Estimated by a model fitted to DFT

We ran ML-estimated r²SCAN+rVV10 on a P2$_{1}$/m V$_{2}$O$_{5}$(001)/R3m Sb$_{2}$TeSe$_{2}$(0001) stack and found that its work per unit area to separate the interface into two free surfaces is 0.32 J/m².
When a Fm-3m Fe$_{3}$Si(111)/Fm-3m BaSe(100) stack is calculated with ML-estimated r²SCAN+rVV10 (remark: this method failed a lab check: work of separation), the work per unit area to separate the interface into two free surfaces is 1.14 J/m².
We ran ML-estimated r²SCAN+rVV10 on a Cmcm BaZnOS(110)/Fm-3m KBr(110) stack and found that its work per unit area to separate the interface into two free surfaces is 0.68 J/m².
When a P6$_{2}$22 NbGe$_{2}$(10-10)/P2$_{1}$/m Ta$_{2}$Se$_{3}$(10-1) stack is calculated with ML-estimated r²SCAN+rVV10, the work per unit area to separate the interface into two free surfaces is 1.33 J/m².